Approximate values from a learned model for real and hypothetical materials (not first-principles results):

crystal & symmetry & functional & result \\
\hline
GaCa2NdBe2O7 & #46 & ML-r2SCAN shifted to the HSE06 gap & direct optical absorption onset E_onset at 1 μm⁻¹ 5.78 eV \\
K4BeSb2 & R-3m & ML-r²SCAN & arithmetic mean of the phonon frequencies 136 cm-1 \\
magnesium ruthenium silicide (MgRu3Si2) & #123 & ML-r²SCAN & CIE L* 66.5 \\
Cd4O3F9 & #5 & ML-HSE06 & index of refraction (n) 1.67 \\